# Neural-network predictions for materials that may not exist (not first-principles results)

At the ML-DFT-r2SCAN level, the cesium rhodium hydride Cs₃Rh₂H₉ in R3̄c shows a formation energy of -0.3 eV/atom.
At the ML model of a dielectric-dependent hybrid+SOC level, the CaZrO₃/YScO₃ heterojunction (substrate: LSAT(001)) (remark: this method failed a lab check) shows a valence band offset (CaZrO₃ relative to YScO₃) of -0.5 eV.
According to ML-r2SCAN+rVV10, BaAcLaHf4S12 in P-1 has a G of 25 GPa.
According to ML-DFT-r2SCAN, the strontium iron aluminum telluride SrFeAlTe₄ in P4/nbm has a bulk modulus B of 25 GPa.